# Estimates from a network trained on simulations for known or invented materials (not simulated directly)

| crystal | symmetry | case | method | remark | result |
|---|---|---|---|---|---|
| AlN (10-10) with a BaCu<sub>2</sub>Se<sub>2</sub> (001) overlayer | - | - | ML-r2SCAN+rVV10 with HSE06 band edges | - | valence band offset ΔE<sub>v</sub> (positive if lower in AlN) 2.0 eV |
| Sr<sub>0.5</sub>Pb<sub>0.5</sub>Ti<sub>0.25</sub>Ge<sub>0.75</sub>O<sub>3</sub>/LaLu<sub>0.25</sub>Al<sub>0.75</sub>O<sub>3</sub>, strained to CaSn<sub>0.25</sub>Ti<sub>0.75</sub>O<sub>3</sub> (001) | - | - | an ML model of a dielectric-dependent hybrid+SOC | this method failed a lab check | conduction band offset ΔE<sub>c</sub> (positive if lower in Sr<sub>0.5</sub>Pb<sub>0.5</sub>Ti<sub>0.25</sub>Ge<sub>0.75</sub>O<sub>3</sub>) 2.3 eV |
| RuAs<sub>2</sub> (101)/CdSnAs<sub>2</sub> (100) | - | - | ML-r2SCAN+rVV10 | this method failed a lab check | ideal work of separation 1.5 J/m2 |
| YCuO2 | P21/m | (001) surface | ML-r2SCAN+rVV10 | - | ionization potential (IP) 5.0 eV |
| Eu<sub>2</sub>I<sub>3</sub>Cl | P2<sub>1</sub>, #4 | - | ML-r2SCAN+rVV10 and HSE06 | - | static relative permittivity 8 |
| zirconium-cobalt metallic glass (55 at.% Zr and 45 at.% Co) | - | - | ML-r²SCAN | a learned potential made the glass; the modulus is about 15% above a fully relaxed glass's | Young's modulus E 85 GPa |
| Ca<sub>3</sub>TiGe<sub>2</sub>N<sub>6</sub> | R-3, #148 | - | ML-r²SCAN | - | estimated energy gap 2.3 eV |
| TiBeAs<sub>2</sub>F<sub>16</sub> | P1, #1 | - | ML-r2SCAN+rVV10 | - | average electron effective mass 27 m₀ |
| MnRh<sub>2</sub>CoS<sub>8</sub> | P2/m, #10 | - | ML-r²SCAN | - | ħω_p 2.1 eV |
| NaBrF<sub>6</sub> | C2/m, #12 | - | ML-r2SCAN+rVV10 | - | E<sub>f</sub> -1.5 eV per atom |
| Cu5SnTe4 | P1 | - | ML-r²SCAN | - | estimated energy gap 0.0 eV |
| amorphous SiO2/HfO2 with an oxide layer of 75% Mo and 25% Dy | - | - | ML-r²SCAN | a learned potential made the glass; this method failed a lab check; the HfO2 is largely crystalline | ΔV<sub>T</sub> -0.24 V |
| NaTaO<sub>2</sub> | P-6m2, #187 | missing sodium atom (VNa) | ML-r2SCAN with HSE06 band edges | further charges may be stable | charge-state transition level (+/0) referenced to the VBM 0.0 eV |
| Pt<sub>12</sub>AgZn<sub>3</sub> | P4/mmm, #123 | Pt and Ag on each other's sites, charge: 0 | ML-r²SCAN | - | formation energy of a close antisite pair -0.1 eV |
| ZrV<sub>4</sub>N<sub>5</sub> | I4/m, #87 | - | ML-GGA-PBEsol | - | modulus of rigidity 170 GPa |
| Ca<sub>2</sub>Cu<sub>2</sub>Mg | C2/c, #15 | - | ML-r²SCAN | - | ħω_p 4.1 eV |